Machine-learning estimates for possibly hypothetical materials (not simulated directly):

[ML-DFT-r2SCAN] Rb2LiLa(BO3)2 [P21/c] (remark: without LO-TO splitting): top optical phonon = 1331 cm-1
[ML-r²SCAN+rVV10] monoclinic Sn₃SeS₂ [Cm] (remark: without LO-TO splitting): top optical phonon = 243 cm-1
[ML-DFT-r2SCAN] orthorhombic Li₂S [Cmcm] (remark: without LO-TO splitting): top optical phonon = 461 cm-1
[ML-DFT-r2SCAN] monoclinic Sr₄Ir₃C₅ [C2/m] (remark: without LO-TO splitting): top optical phonon = 1373 cm-1
[ML-DFT-r2SCAN] cubic LaHf₂Re₂₀ [Fd3̄m] (remark: without LO-TO splitting): top optical phonon = 270 cm-1
[ML-r²SCAN+rVV10] ScLaO3 [P63cm] (remark: without LO-TO splitting): top optical phonon = 668 cm-1
[ML-r²SCAN+U] triclinic MgMn₂SnO₆ [P1] (remark: without LO-TO splitting): top optical phonon = 638 cm-1
[ML-r²SCAN+rVV10] monoclinic Ag₈SnOs₃Cl₁₂F₁₂ [P2₁/c] (remark: without LO-TO splitting): top optical phonon = 582 cm-1